Machine-learning estimates for real and hypothetical materials:

LaScO3/CaSnO3 on SrTiO3(001) | an ML model of a dielectric-dependent hybrid+SOC (remark: this method failed a lab check) | barrier height for electrons going from the first layer to the second layer -2.00 eV
β-AlGaO3/β-In0.25Ga1.75O3 on β-Al0.5In0.5GaO3(001) | an ML model of a dielectric-dependent hybrid+SOC (remark: this method failed a lab check) | barrier height for electrons going from the first layer to the second layer -0.95 eV
interface of BaSnO3 with Sr0.5Pb0.5Zr0.75Sn0.25O3 on a (001) NdScO3 substrate | an ML model of a dielectric-dependent hybrid+SOC (remark: this method failed a lab check) | barrier height for electrons going from the first layer to the second layer 2.16 eV
BiAl0.75Ga0.25O3/PbGeO3 on Ba0.5Pb0.5HfO3(001) | an ML model of a dielectric-dependent hybrid+SOC (remark: this method failed a lab check) | barrier height for electrons going from the first layer to the second layer -1.61 eV
KNbO3/AgTaO3 on PrScO3(001) | an ML model of a dielectric-dependent hybrid+SOC (remark: this method failed a lab check) | barrier height for electrons going from the first layer to the second layer 0.76 eV
interface of PbHfO3 with La0.5Y0.5Al0.25Sc0.75O3 on a (001) PbZrO3 substrate | an ML model of a dielectric-dependent hybrid+SOC (remark: this method failed a lab check) | barrier height for electrons going from the first layer to the second layer 1.91 eV
interface of β-(InxGa1−x)2O3 (x = 0.125) with β-(AlxGa1−x)2O3 (x = 0.75) on a (−201) β-Al1.25In0.5Ga0.25O3 substrate | an ML model of a dielectric-dependent hybrid+SOC (remark: this method failed a lab check) | barrier height for electrons going from the first layer to the second layer 1.19 eV
interface of NaxAg1−xSbO3 (x = 0.5) with KNbxSb1−xO3 (x = 0.5) on a (001) CaTiO3 substrate | an ML model of a dielectric-dependent hybrid+SOC (remark: this method failed a lab check) | barrier height for electrons going from the first layer to the second layer 2.35 eV